| Formula | Symmetry | Functional | Result |
|---|---|---|---|
| SrSc4Cd7Ag4O16 | Fmm2 | ML-DFT-HSE06 | ε_∞ 4.65 |
| CsBa2DySiS20 | P212121 | ML-DFT-r2SCAN | ε_∞ 4.70 |
| LiLaFeMoO6 | P21 | ML-HSE06, on the structure from r²SCAN+U | ε_∞ 5.20 |
| CaGa2S4 | Fddd | ML-r²SCANh | ε_∞ 4.96 |
| Y(OH)2F | P21/m | ML-DFT-HSE06 | ε_∞ 2.78 |
| Cu2Si5Ni3Se15 | P-1 | ML-r²SCAN and r²SCAN+rVV10 | ε_∞ 8.5 |
| SiPF7 | P213 | ML-DFT-HSE06 | ε_∞ 1.87 |
| BiPaTe4 | R-3m | ML-r²SCANh | ε_∞ 13.8 |
| BaCu2GeO4 | P-3m1 | ML-r²SCAN and r²SCAN+rVV10 | ε_∞ 4.48 |
| C6H19N4O7P | P21 | ML-r²SCAN and r²SCAN+rVV10 | ε_∞ 2.40 |
| Ba2P2S6 | P-1 | ML-r²SCAN+rVV10 and PBEsol+U | ε_∞ 4.94 |
| Mg4N2S | Cmcm | ML-B3LYP | ε_∞ 5.02 |
| Ca3Lu4C4N4O11 | Fmmm | ML-DFT-HSE06 | ε_∞ 3.35 |
| CaHf(PO4)2 | C2/m | ML-DFT-r2SCAN | clamped-ion permittivity ε_∞ computed with the r2SCAN functional 2.89 |
| Ca2CdSeS2 | Cmcm | ML-DFT-r2SCAN | clamped-ion permittivity ε_∞ computed with the r2SCAN functional 4.96 |
| Mn3MoN4 | P-43m | ML-DFT-r2SCAN | ε_∞ 9.6 |